Estimated by a model fitted to DFT

According to ML-estimated r2SCAN+rVV10, Im-3m Cs(100) on F-43m LiAlSi(100) (remark: this method failed a lab check: work of separation) has an ideal work of separation of 1.09 J m-2.

At the ML-estimated r2SCAN+rVV10 level, a titanium diselenide (0001) [P$\bar{3}$m1]/gadolinium orthogallate (100) [Pnma] junction (remark: this method failed a lab check: work of separation) shows an ideal work of separation of 0.53 J m-2.